Crystal & Symmetry & Case & Theory & Result \\
\hline
LaNb₄S₈(0001) & P6₃/mmc & - & ML-RPBE & RPBE adsorption energy of OH -1.3 eV \\
Hf2ZrNbMoC5 & P63mc & (21-31) surface & ML-RPBE & RPBE adsorption energy of OH -1.4 eV \\
Ti₂Mo₂Ru(0001) & R-3m & - & ML-RPBE & E_ads(N) from RPBE -1.9 eV \\
Ni3Ag & I4/mmm & (112) surface & ML-RPBE & E_ads(C) from RPBE 2.0 eV \\
DyTh3Pd12 & P-3m1 & (01-13) surface & ML-r2SCAN meta-GGA & r2SCAN-calculated carbon adsorption energy ΔE_C 3.1 eV \\
Zr₂HfN₂(010) & C2/m & - & ML-r2SCAN meta-GGA & r2SCAN-calculated hydrogen adsorption energy ΔE_H -1.0 eV \\
LuNi2Ge3 & I4/mmm & (112) surface & an ML model of the study of adsorption in HSE06+D4 (starting from r²SCAN's structures) & Cl* adsorption energy ΔE_ads (hybrid DFT, HSE06+D4) -1.9 eV \\
Mo₂Ir(0001) & P6₃/mmc & - & ML-r2SCAN meta-GGA & r2SCAN-calculated oxygen adsorption energy ΔE_O -1.4 eV \\
SnSb2Te3 & P3m1 & (10-11) surface & an ML model of the study of adsorption in HSE06+D4 (starting from r²SCAN's structures) & CO adsorption energy (HSE06+D4) -0.2 eV \\
Ba₅Si₃(112) & I4/mcm & - & ML-RPBE & RPBE adsorption energy of CH₃ 0.3 eV \\
Mg₄CuSi₃(104) & P4/mmm & - & ML-RPBE & RPBE adsorption energy of OH -1.3 eV \\
ZrNb₂B₆(0001) & R-3m & - & ML-RPBE & E_ads(O) from RPBE -1.5 eV \\
NbIr₅Al₄(112) & P4/mmm & - & ML-RPBE & E_ads(H) from RPBE -0.7 eV \\
Ho₅Tl₃(100) & I4/mcm & - & ML-RPBE & E_ads(N) from RPBE -2.6 eV \\
ZnMnSnSe₄(121) & Imma & - & ML-r2SCAN meta-GGA & r2SCAN-calculated hydrogen adsorption energy ΔE_H -0.3 eV \\
CdCrO4 & Cmcm & (011) surface & an ML model of the study of adsorption in HSE06+D4 (starting from r²SCAN's structures) & OH adsorption energy (HSE06+D4) 2.3 eV \\
BaCu4Te8Mo7 & Cm & (010) surface & ML-RPBE & E_ads(O) from RPBE 0.3 eV \\
Ca₃Si₅(10-11) & P-62m & - & an ML model of the study of adsorption in HSE06+D4 (starting from r²SCAN's structures) & H* adsorption energy ΔE_ads (hybrid DFT, HSE06+D4) -0.7 eV \\
Mn₃Au₄Al(101) & I4/mmm & - & ML-RPBE & RPBE adsorption energy of OH -0.7 eV \\
CuAu₂TaSe₄(10-10) & P321 & - & ML-RPBE & E_ads(H) from RPBE 0.6 eV \\
Cu₃Zn₂Al₈(131) & Cmmm & - & ML-RPBE & RPBE adsorption energy of CO -0.6 eV \\
La₄MnVCu₄Ge₆Ir₄(230) & Pmn2₁ & - & ML-RPBE & RPBE adsorption energy of OH -1.1 eV \\
Sr₅Mn₂Sn₃Ir₅(111) & F-43m & - & ML-RPBE & E_ads(H) from RPBE -0.8 eV \\
Sc₃Rh₄In(110) & Im-3m & - & an ML model of the study of adsorption in HSE06 (starting from r²SCAN's structures) & H adsorption energy (HSE06) -1.0 eV \\